ML estimates for real and hypothetical materials (not first-principles results)

cubic CoSi2(111) grown on orthorhombic K2S3(110), fit 2; ML-r²SCAN+rVV10; shortest film–substrate distance 2.21 Å
tetragonal MnO2(101) grown on cubic HfW2(110); ML-r²SCAN+rVV10; shortest film–substrate distance 1.97 Å
Pa-3 MgSe2(110) on Fm-3m Li3Sb(110); ML-r²SCAN+rVV10; shortest film–substrate distance 2.48 Å
tetragonal CuMnAs(100) grown on monoclinic AlGa3N4(010) [wurtzite (11-20)]; ML-r²SCAN+rVV10; shortest film–substrate distance 1.96 Å
β′-TaRu(111) grown on rhombohedral AlF3(11-20); ML-r²SCAN+rVV10; shortest film–substrate distance 2.04 Å
P-3m1 SnS2(0001) on R-3m SrSn2As2(0001); ML-r²SCAN+rVV10; shortest film–substrate distance 3.31 Å
cubic Ca(110) grown on trigonal SiO2(10-10); ML-r²SCAN+rVV10; shortest film–substrate distance 2.19 Å
Pm-3m CsBr(110) on Im-3m Nb(100); ML-r²SCAN+rVV10; shortest film–substrate distance 2.89 Å
hexagonal Nd(0001) grown on hexagonal TiSe(10-10); ML-r²SCAN+rVV10; shortest film–substrate distance 2.84 Å
perovskite LaLuO3(100) grown on tetragonal Ir3Si(101); ML-r²SCAN+rVV10; shortest film–substrate distance 1.80 Å
bcc Na(110) grown on orthorhombic SrCaSn(001), fit 2; ML-r²SCAN+rVV10; shortest film–substrate distance 3.21 Å
cubic RbAu(110) grown on monoclinic NbAs2(20-1); ML-r²SCAN+rVV10; shortest film–substrate distance 2.58 Å
cubic KCl(100) grown on tetragonal Ba2Nb5O9(001); ML-r²SCAN+rVV10; shortest film–substrate distance 2.76 Å
orthorhombic BaSiO3(001) grown on cubic InAs(110); ML-r²SCAN+rVV10; shortest film–substrate distance 2.23 Å
orthorhombic BaPdS2(110) grown on trigonal CaSb2O6(10-11); ML-r²SCAN+rVV10; shortest film–substrate distance 2.47 Å
Fm-3m K2O(111) on I41/amd TiO2(101), fit 2; ML-r²SCAN+rVV10; shortest film–substrate distance 2.63 Å
delafossite PtCoO2(0001) grown on hexagonal ZnS(10-10) [4H polytype]; ML-r²SCAN+rVV10; shortest film–substrate distance 2.26 Å
cubic LiI(100) grown on NaCl-type ThSe(100); ML-r²SCAN+rVV10; shortest film–substrate distance 2.76 Å
monoclinic LuTaO4(010) grown on tetragonal GeO2(110); ML-r²SCAN+rVV10; shortest film–substrate distance 1.93 Å
Pmmn RuB2(001) on Fm-3m BaO(100); ML-r²SCAN+rVV10; shortest film–substrate distance 2.09 Å
hexagonal Nb5N6(0001) grown on rhombohedral CrGeTe3(0001); ML-r²SCAN+rVV10; shortest film–substrate distance 2.87 Å
tetragonal MnIr(112) grown on post-perovskite CaPtO3(110); ML-r²SCAN+rVV10; shortest film–substrate distance 1.82 Å
orthorhombic LaOS(201) grown on HfNiBi(110) (F-43m); ML-r²SCAN+rVV10; shortest film–substrate distance 1.89 Å
cubic MgPd(111) grown on cubic BaSnO3(100), fit 4; ML-r²SCAN+rVV10; shortest film–substrate distance 2.04 Å
monoclinic TaAs2(20-1) grown on hexagonal Zr(0001); ML-r²SCAN+rVV10; shortest film–substrate distance 2.61 Å
orthorhombic Rb2PtS2(001) grown on cubic BeSe(110); ML-r²SCAN+rVV10; shortest film–substrate distance 3.46 Å
P4/nmm BaHI(001) on Pmc21 AlGaN2(010) [wurtzite (10-10)]; ML-r²SCAN+rVV10; shortest film–substrate distance 2.92 Å
hexagonal Mg(10-10) grown on TiO2(112) (I41/amd); ML-r²SCAN+rVV10; shortest film–substrate distance 1.94 Å
rhombohedral KErTe2(10-14) grown on orthorhombic GeSe(001); ML-r²SCAN+rVV10; shortest film–substrate distance 2.82 Å
cubic ScSb(100) grown on fluorite-type NiSi2(110); ML-r²SCAN+rVV10; shortest film–substrate distance 2.61 Å
tetragonal LaCuOSe(102) grown on monoclinic HfO2(11-1), fit 2; ML-r²SCAN+rVV10; shortest film–substrate distance 2.08 Å
I4/mmm Gd2BiO2(101) on Pm-3m BaSnO3(100); ML-r²SCAN+rVV10; shortest film–substrate distance 2.07 Å